(Ta₂O₅)₀.₈(Nb₂O₅)₀.₂ glass by ML-r²SCAN with HSE06's shift (remark: a learned potential made the glass; this method failed a lab check) -> predicted optical band gap (Tauc) 4.44 eV
(SiO₂)₀.₆₃₉(SrO)₀.₃₁₄(La₂O₃)₀.₀₄₇ glass by ML-r²SCAN with HSE06's shift (remark: a learned potential made the glass; this method failed a lab check) -> predicted optical band gap (Tauc) 6.42 eV
amorphous Si86Nb11K3 oxide by ML-r²SCAN with HSE06's shift (remark: a learned potential made the glass; this method failed a lab check) -> predicted optical band gap (Tauc) 5.13 eV
Ag₁₆Te₃₂Se₂₅S₂₇ glass by ML-r²SCAN with HSE06's shift (remark: a learned potential made the glass; this method failed a lab check) -> predicted optical band gap (Tauc) 0.57 eV
amorphous Si38Zn11Te26Se25 by ML-r²SCAN with HSE06's shift (remark: a learned potential made the glass; this method failed a lab check) -> predicted optical band gap (Tauc) 1.56 eV
(Al₂O₃)₀.₄₉₃(BaO)₀.₅₀₇ glass by ML-r²SCAN with HSE06's shift (remark: a learned potential made the glass; this method failed a lab check) -> predicted optical band gap (Tauc) 5.27 eV
(Ta₂O₅)₀.₄₆(TiO₂)₀.₄₈₂(GeO₂)₀.₀₅₈ glass by ML-r²SCAN with HSE06's shift (remark: a learned potential made the glass; this method failed a lab check) -> predicted optical band gap (Tauc) 4.35 eV
(TiO₂)₀.₇₀₃(TeO₂)₀.₁₉₈(Nb₂O₅)₀.₀₈₂(Ta₂O₅)₀.₀₁₆ glass by ML-r²SCAN with HSE06's shift (remark: a learned potential made the glass; this method failed a lab check) -> predicted optical band gap (Tauc) 3.82 eV
Sb₇₂S₂₈ glass by ML-r²SCAN with HSE06's shift (remark: a learned potential made the glass; this method failed a lab check) -> predicted optical band gap (Tauc) 0.38 eV
amorphous Si39Ba37Li24 oxide by ML-r²SCAN with HSE06's shift (remark: a learned potential made the glass; this method failed a lab check) -> predicted optical band gap (Tauc) 5.64 eV
Hf₀.₅₁Zr₀.₄₉O₁.₇₁₄N₀.₁₉ glass by ML-r²SCAN with HSE06's shift (remark: a learned potential made the glass; this method failed a lab check) -> predicted optical band gap (Tauc) 4.10 eV
Ge₂₂Si₂₄Te₅₄ glass by ML-r²SCAN with HSE06's shift (remark: a learned potential made the glass; this method failed a lab check) -> predicted optical band gap (Tauc) 0.81 eV
(ZrO₂)₀.₇₅₈(La₂O₃)₀.₁₉₃(Ta₂O₅)₀.₀₅ glass by ML-r²SCAN with HSE06's shift (remark: a learned potential made the glass; this method failed a lab check) -> predicted optical band gap (Tauc) 5.11 eV
Ga₄Ge₅₁Sb₄₅ glass by ML-r²SCAN with HSE06's shift (remark: a learned potential made the glass; this method failed a lab check) -> predicted optical band gap (Tauc) 0.27 eV
Hf₀.₄₁Zr₀.₃₉Al₀.₂O₁.₇₃₄N₀.₁₁₁ glass by ML-r²SCAN with HSE06's shift (remark: a learned potential made the glass; this method failed a lab check) -> predicted optical band gap (Tauc) 4.46 eV
amorphous Ta82Zn8Ba5Hf5 oxide by ML-r²SCAN with HSE06's shift (remark: a learned potential made the glass; this method failed a lab check) -> predicted optical band gap (Tauc) 4.69 eV